# Approximate values from a learned model for materials that may not exist (not simulated directly)

ML-DFT-r2SCAN run on Ga₂Ni₆Dy₃ (space group Im3̄m, #229) finished: density = 9.5 g/cm^3